Surrogate-model predictions

ZrB₂(101̄1)/NbIr(101) junction by estimated r2SCAN+rVV10 → work of interfacial separation 4.4 J/m²
Ti(101̄1)/PrCd(111) junction by estimated r2SCAN+rVV10 → work of interfacial separation 2.6 J/m²
cubic CdSe(110)/GaP(110) junction by estimated r2SCAN+rVV10 → work of interfacial separation 0.5 J/m²
Sn(100) coating on rutile-structured SiO₂(100) by estimated r2SCAN+rVV10 (remark: this method failed a lab check: a work of adhesion's change between two substrates) → work of separation (WoS) 0.4 J/m²
cubic TaN(100)/TeO₃(123̄2) junction by estimated r2SCAN+rVV10 (remark: this method failed a lab check: work of separation) → work of interfacial separation 5.3 J/m²
Mo(100)/Ni₃S₂(101̄1) junction by estimated r2SCAN+rVV10 → work of interfacial separation 3.4 J/m²
I41/amd Mo2N(100) on P6/mmm ThIr5(10-10) by estimated r2SCAN+rVV10 → work of interfacial separation 4.1 J/m²
AgMg(110) coating on Ti₂N(101) by estimated r2SCAN+rVV10 (remark: this method has passed no lab check, and failed one on pairs that react) → work of separation (WoS) 2.2 J/m²
NiSi(111)/Ta₂AlC(0001) junction by estimated r2SCAN+rVV10 → work of interfacial separation 4.6 J/m²
NiAs(101̄0)/Co₂B(110) junction by estimated r2SCAN+rVV10 → work of interfacial separation 3.4 J/m²
BiOCl(001)/ZnGa₂Se₄(100) junction by estimated r2SCAN+rVV10 → work of interfacial separation 0.2 J/m²
C2/m TiO(001) on Pcca BiGaO3(001) by estimated r2SCAN+rVV10 (remark: this method failed a lab check: work of separation) → work of interfacial separation 2 J/m²
Fm-3m Au(111) on Fd-3m ZnFe2O4(110) by estimated r2SCAN+rVV10 (remark: this method failed a lab check: work of separation) → work of interfacial separation 1.1 J/m²
ScF₃(110)/AgInS₂(110) junction by estimated r2SCAN+rVV10 → work of interfacial separation 0.9 J/m²
P63/mcm Y5Si3(0001) on R-3m PdCoO2(0001) by estimated r2SCAN+rVV10 → work of interfacial separation 5 J/m²
Pm-3n Nb3Sn(100) on Cmcm InPO4(112) by estimated r2SCAN+rVV10 (remark: this method failed a lab check: work of separation) → work of interfacial separation 2.1 J/m²
cubic BN(110)/Bi₂Se₃(0001) junction by estimated r2SCAN+rVV10 → work of interfacial separation 0.3 J/m²
Ni₂Ge(001)/MgNb₂O₆(110) junction by estimated r2SCAN+rVV10 (remark: this method failed a lab check: work of separation) → work of interfacial separation 1.4 J/m²
Rh(110)/Nb₆C₅(111̄) junction by estimated r2SCAN+rVV10 → work of interfacial separation 4.4 J/m²
R-3m Y2C(10-14) on P63/mmc Tb(10-11) by estimated r2SCAN+rVV10 → work of interfacial separation 1.8 J/m²
LaMg(111)/Ta₂O₅(100) junction by estimated r2SCAN+rVV10 (remark: this method failed a lab check: work of separation) → work of interfacial separation 1.8 J/m²
R-3m CuGaO2(01-12) on P42/mnm MgSb2O6(001) by estimated r2SCAN+rVV10 → work of interfacial separation 1.2 J/m²
ZrMo₂(111)/LaSb(100) junction by estimated r2SCAN+rVV10 → work of interfacial separation 2.4 J/m²
I41/amd ZrSiO4(100) on R-3m CaCN2(01-12) by estimated r2SCAN+rVV10 → work of interfacial separation 0.8 J/m²